Neural-network predictions (not simulated directly).

With ML-r²SCAN, we obtain for YHf2Sc3Au3 [P-1] an ε2^inter(0.5 eV) of 52.

Calculations on BeSe2O5 [P21/c] with ML-r²SCAN yield an estimated direct gap Eg^dir of 4.23 eV.

With ML-r²SCAN shifted to the HSE06 gap, we obtain for PrAsO4 [I41/amd] a refractive-index anisotropy at 589 nm of 0.094.

With ML-r²SCAN, we obtain for BaFe2Rh3 [P6/mmm] a spin polarization P at the Fermi energy of -34 %.

With ML-r²SCAN, we obtain for ZrGaAl [P-6m2] a Fermi-level density of states of 0.185 per eV per atom.

With ML-r²SCAN, we obtain for La2ScY6 [P-6m2] a Debye temperature θD of 226 K.

With ML-r²SCAN, we obtain for BaCu3Ge2 [C2/m] a DOS at the Fermi level of 0.412 per eV per atom.

With ML-r²SCAN+rVV10 shifted to the HSE06 gap, we obtain for Cl6K2NaRh [P-3m1] an index of refraction for c-polarized light (589 nm) of 1.80.